ML-DFT (r2SCAN) gives Ru3Sc on amorphous SiO2 (remark: a learned potential made the glass) a rigid work of separation of 2.1 J m⁻².
ML-r2SCAN+rVV10 gives amorphous Si57Mg43 oxynitride with 9% N (remark: a learned potential made the glass) a Young modulus of 103 GPa.
an ML model of a dielectric-dependent hybrid+SOC gives a β-(AlxGa1−x)2O3 (x = 0.75)/β-(InxGa1−x)2O3 (x = 0.125) heterostructure (substrate: β-Al0.75Ga1.25O3(−201)) (remark: this method failed a lab check) a conduction-band offset (β-In0.25Ga1.75O3 minus β-Al1.5Ga0.5O3) of -1.4 eV.
ML-hybrid DFT (HSE06) predicts that H12C7BrN (Cm) has an estimated band gap Eg of 5.1 eV.